Estimates, from a fitted model

For each compound: ML-estimated enthalpy of formation from the elements [eV/atom]; ML-estimated thermal conductivity [W/(cm K)]
Rb2PdCl4: -1.6 0.0115
Ba13Ca2: -0.03 0.105
Te2Sb: -0.08 0.060
PrBiO3: -2.5 0.0127
BaAs: -1.2 0.0142
V2PtC: -0.58 0.239
RbNaTeO4: -1.7 0.0178
Ag7SiAsO8: -1.0 0.0115
Cd0.08Zn0.92Cl2.9: -1.2 0.0124
Rb2CdI4: -1.3 0.00467
Sr(FeSe2)2: -0.9 0.0206
NaCdF3 (#221): -2.6 0.0265
Ba2MnGaH14: -0.23 0.0169
AgErF4 (#88): -3.3 0.0138
EuI3: -1.5 0.0095
Cl10I2K5Nd: -1.9 0.00496